Machine-learning estimates, not calculations

Formula	Symmetry	Case	Functional	Remark	Result
alpha-quartz SiO2	-	Na atom at an interstitial site next to an extra, interstitial Na atom	ML-HSE06	-	complex binding energy for total charge +2 -1.08 eV
zinc-blende ZnSe	-	Li on Zn's site next to Zr on Zn's site	surrogate HSE06	-	pair binding energy for a Fermi level at the valence band's top 0.79 eV
hafnon, HfSiO4	-	C_O substitutional defect and Sn substituting for Si on neighbouring sites	estimated HSE06	shallow levels aren't counted	energy of the +6/+4 transition below the conduction band bottom 6.13 eV
wurtzite AlN	-	Ag at an Al site paired with As replacing a N atom	ML-HSE06	-	binding energy evaluated at the valence band's top 3.55 eV
TiO2	I41/amd	Pt migration by the interstitial mechanism, anatase, charge +4	ML-r2SCAN	-	migration barrier 1.78 eV
4H-SiC	-	chlorine substituting for carbon paired with a sulfur atom occupying a carbon site	ML-predicted HSE06	-	binding energy for Cl_C(+2) + S_C(+2) → Cl_C–S_C(+4) -1.61 eV
beta-Si3N4	P63/m	Al substituting for Si next to Cd replacing a Si atom	surrogate HSE06	-	binding energy of the neutral pair 0.41 eV
monoclinic ZrO2	-	nearest-neighbour configuration of Fe at a site normally held by Zr and W substituting for Zr	ML-estimated HSE06	-	fixed-charge binding energy (q = 0) 0.57 eV
diamond cubic Si	Fd-3m	Mg_Si substitutional defect immediately neighbouring one C atom in place of a host Si atom	surrogate HSE06	shallow levels aren't counted	E_C − ε(-1/-2) 0.42 eV
wurtzite GaN	P63mc	Ti-on-Ga substitution in the first coordination shell of the Fe_i defect	ML-estimated HSE06	shallow levels aren't counted	+3/+2 thermodynamic level (from VBM) 0.38 eV
zinc-blende SiGe	F-43m	Co in place of one Ge atom next to Pd replacing a Si atom, an ordered alloy	ML-HSE06	-	equilibrium binding energy at the conduction band's bottom 0.5 eV
hexagonal La2O3	P-3m1	Zr on La's site next to interstitial Fe	surrogate HSE06	shallow levels aren't counted	transition level above valence band (+1/-1) 4.7 eV